| formula | space group | functional | electron density-of-states effective mass [mₑ] |
|---|---|---|---|
| Al4ZnGaCoO10 | P2_1, no. 4 | ML-DFT (r2SCAN) | 10.3 |
| ordered Sr1.5Ca1.5CrN4 | P-1, no. 2 | ML-DFT (r2SCAN) | 3.1 |